# Output of a DFT surrogate for real and hypothetical materials (not calculations)

Within ML-r2SCAN+rVV10, the (0001) facet of Al2F9Sc [P-3m1] is found to have a VBM depth below vacuum of 10.24 eV.